Ca2MnBi2SbO11 [P-1]
functional: ML-r²SCAN+U
remark: without LO-TO splitting
highest Γ-point phonon frequency: 716 cm⁻¹

Ti16Ge5N12 [No. 187]
functional: ML-DFT-r2SCAN
E_form: -1.55 eV/atom

melt-quenched amorphous Ga0.4Se0.07S0.53
functional: ML-DFT-HSE06
remark: a learned potential made the glass
estimated electronic band gap ignoring tail states: 3.00 eV

ZrGe2 (010) on top of Sb2Te3 (0001)
functional: ML-r²SCAN+rVV10
remark: this method failed a lab check
ideal work of separation: 1.20 J/m^2